Estimated by a model fitted to DFT

Task: estimate the estimated r2SCAN+rVV10 result for a film of Al2O3(0001) (R-3c) on Li2Se(111) (Fm-3m).
Answer: work of separation W_sep 1.29 J m-2

Task: estimate the estimated r2SCAN+rVV10 result for a film of TiN(100) (Fm-3m) on TiGe2(111) (Fddd).
Answer: work of separation W_sep 1.08 J m-2

Q: What does estimated r2SCAN+rVV10 give for a film of Rh(100) (Fm-3m) on LaGaO3(100) (Pnma) (remark: this method failed a lab check: work of separation)?
A: The work of separation W_sep is 1.84 J m-2.

Q: What does estimated r2SCAN+rVV10 give for Im-3m Cs(110) on P3121 AlPO4(0001) (remark: this method failed a lab check: work of separation)?
A: The work of separation W_sep is 1.2 J m-2.